Estimates, from a fitted model

# ML-estimated Debye characteristic temperature [kelvin]; ML-estimated formation enthalpy per atom [eV/atom]; ML-estimated bulk modulus [GPa]; ML-estimated highest zone-centre phonon frequency [cm⁻¹]
Eu₀.₈₈Ba₀.₁₂O, 330 -3.13 100 286
Ni2Sb2SnTi, 310 -0.44 100 271
DyAsS, 330 -1.71 100 282
Fe₂.₉₈Sn₀.₉Ge₀.₁, 330 -0.02 110 274
Re₀.₉₅Al₀.₀₅B₂, 730 -0.44 360 815
BaSrLa₂SbF₇, 290 -3.76 63 420
PrGa₂Pd, 270 -0.83 90 222
Hf2Ni0.7Fe0.3, 190 -0.33 120 207
Cs₂WO₁.₁Br₄.₉, 110 -1.58 12 642
Ti₂GeSe, 400 -0.93 120 329
LaAl2Ir5Pd6, 290 -0.45 200 311
YbBiSe3, 180 -1.11 51 182
LaSi₄Co₃, 500 -0.60 150 424
Al₉Yb₂Au₃, 320 -0.53 100 338
GdBrS, 200 -2.30 36 293
Sr3CoRhO6, 350 -2.27 130 630